{"formula": "Pt3 S4 Zn1", "sg": "P4̄3n", "xc": "ML-r2SCAN+rVV10", "electron band mass [m₀]": 0.7}
{"formula": "Ba3La2Sb4", "sg": "P41", "xc": "ML-HSE06", "optical dielectric constant": 12}
{"formula": "Ag1 Ni3 Sn4 Y2(112) surface", "sg": "P4̄m2", "xc": "ML-r2SCAN", "surface energy γ [J/m²]": 1.0}
{"formula": "Ca1 Cd4 S5", "sg": "I4̄", "xc": "ML-r2SCAN and r2SCAN+rVV10", "optical dielectric constant": 4.9}
{"formula": "Ti2PdAl8", "sg": "P4/mmm", "xc": "ML-r2SCAN, quasi-harmonic to first order", "average linear CTE at 300 K (r2SCAN) [ppm/K]": 11}
{"formula": "Ba2 P3 Rh7 Sc1", "sg": "I4̄m2", "xc": "ML-r2SCAN", "ΔHf [eV/atom]": -0.9}
{"formula": "Mo1 Nb1 V9 W1(011̄8) surface", "sg": "R3m", "xc": "ML-r2SCAN+D4", "electron work function [eV]": 4.2}
{"formula": "SrIr4Bi6", "sg": "I-42m", "xc": "ML-r2SCAN", "bulk elastic modulus [GPa]": 99}
{"formula": "Ir1 S6 Ta1 Ti1", "sg": "P4₂nm", "xc": "ML-HSE06", "predicted bandgap energy [eV]": 0.9}
{"formula": "Ba2 Cl6 K1 Na1", "sg": "R3", "xc": "ML-r2SCAN+rVV10", "electron band mass [m₀]": 0.5}
{"formula": "Ca4 O19 P6", "sg": "P1̄", "case": "carbon replacing oxygen", "xc": "ML-r2SCAN with HSE06 band edges", "remark": "further charges may be stable", "(0/+) charge transition level above the VBM [eV]": 2.8}
{"formula": "monolayer InSe on graphite", "xc": "ML-r2SCAN+rVV10 with HSE06 band edges", "remark": "this method failed a lab check", "ΦBn [eV]": 0.4}
{"formula": "β-In0.5Ga1.5O3/β-In0.25Ga1.75O3 on β-Al0.25Ga1.75O3(001)", "xc": "an ML model of a dielectric-dependent hybrid + spin-orbit coupling", "remark": "this method failed a lab check", "conduction band offset Ec(β-In₀.₂₅Ga₁.₇₅O₃) − Ec(β-In₀.₅Ga₁.₅O₃) [eV]": 0.2}
{"formula": "C₁₁H₂₁N₂O₅P(101̄) surface", "sg": "P2₁", "case": "from the bulk band edges", "xc": "ML-HSE06", "ionization energy [eV]": 6.5}
{"formula": "O8 Sn3 Ti1", "sg": "Immm", "case": "oxygen vacancy defect, in the growth limit that most favours this defect", "xc": "ML-r2SCAN with HSE06 band edges", "remark": "further charges may be stable", "formation energy for EF in the middle of the band gap [eV]": 0.4}
{"formula": "rhombohedral Lu₆UO₁₂", "xc": "ML-r2SCAN", "average LTC at 300 K excluding isotope scattering, from r2SCAN Boltzmann transport calculations [W m⁻¹ K⁻¹]": 5}
{"formula": "Al2 Sn1 Te1(001) surface", "sg": "I4̄2d", "xc": "ML-r2SCAN", "surface energy γ [J/m²]": 0.7}
{"formula": "Al2 Mg1 S2 Te2", "sg": "R3̄m", "xc": "ML-r2SCAN+rVV10", "predicted bandgap energy [eV]": 2.6}
{"formula": "Au3 Ba5 F30 H5 Tl2", "sg": "C2", "xc": "ML-r2SCAN", "remark": "without LO-TO splitting", "highest-frequency Γ mode without LO–TO splitting [cm-1]": 2572}
{"formula": "Au2 Bi1 Ca3", "sg": "P3̄m1", "xc": "ML-r2SCAN+rVV10", "bulk elastic modulus [GPa]": 49}
{"formula": "tundrite Na₂Ce₂TiSiO₆(CO₃)₂", "xc": "ML-HSE06", "predicted bandgap energy [eV]": 3.3}
{"formula": "amorphous 68.4HfO₂·18.9SrO·5.3Al₂O₃·7.4SiO₂", "xc": "ML-r2SCAN+rVV10", "remark": "a learned potential made the glass", "Young's modulus E [GPa]": 116}
{"formula": "FeNi3Pd2", "sg": "P4mm", "xc": "ML-r2SCAN", "predicted bandgap energy [eV]": 0.0}
{"formula": "Ca1 Se3", "sg": "P4̄2₁m", "case": "neutral calcium vacancy defect, at the Ca-rich extreme", "xc": "ML-r2SCAN+rVV10", "formation enthalpy [eV]": 5.9}